{"formula": "Zn3Ga2Se6", "sg": "R3, #146", "xc": "ML-r2SCAN", "effective LO phonon energy ħω_LO [meV]": 28.1}